## Sc7RhSe3O9 (P-3m1), temperature: 300
ML-DFT (r2SCAN) results
mean lattice thermal conductivity with one isotope of each element at 300 K by the Boltzmann equation in r2SCAN: 6.5 W/(m K)